Rough figures, taken from calculations and perturbed at random

According to approximate HSE06, Ta on interstitial sites with charge +5 in wurtzite BeO (remark: r2SCAN's barrier changed by +0.32 eV from the smaller supercell to the larger, so it may not be converged in the cell's size; In r2SCAN another form that isn't compact lies up to 0.2 eV below the one that the barrier counts from) has a diffusion barrier (within the (0 0 1) plane) of 2.37 eV. According to approximate r2SCAN, Cr on interstitial sites carrying total charge +1 in zinc-blende GaP (unpaired electrons: 5) has a migration barrier (in all three dimensions) of 1.35 eV. According to approximate r2SCAN, the -2 state of vacancy-assisted Ga on Si sites (with V_Si) in 4H-SiC (unpaired electrons: 3) (remark: The lowest form has the vacancy as far from the guest as the definition allows, so they may repel, and be kept together only by the definition; At the lowest form or the saddle a carrier is only weakly bound, and spreads over much of the supercell; If the spin changes on the way, to 1 unpaired electrons, the barrier in r2SCAN could be as low as 3.64 eV; If the spin changes on the way, to 1 unpaired electrons, the barrier in HSE06 could be as low as 3.52 eV) has an activation energy for migration (within the (0 0 1) plane) of 3.6 eV. According to approximate HSE06, Ge_int carrying total charge 0 in AlAs (zinc-blende) has a migration barrier (in all three dimensions) of 1.15 eV. At the approximate r2SCAN level, Zn(i) in charge state +2 in CaF2 (Fm-3m) (fluorite-type) shows a migration energy (in all three dimensions) of 2.13 eV. At the approximate r2SCAN level, the +2 state of interstitial Ni atoms in LiTaO3 (rhombohedral, unpaired electrons: 2) shows a rate-limiting migration barrier (within the (0 0 1) plane) of 1.45 eV. At the approximate r2SCAN level, C(O) diffusing via V(O) in the -2 charge state in hafnon, HfSiO4 (remark: At the highest saddle the closed shell isn't the lowest electronic state) shows a kinetic barrier to long-range diffusion (along [0 1 0]) of 3.91 eV. At the approximate r2SCAN level, C in interstitial configuration in charge state +2 in InGaAs2 (ordered zinc-blende) shows an activation energy for migration (within the (0 0 1) plane) of 1.12 eV.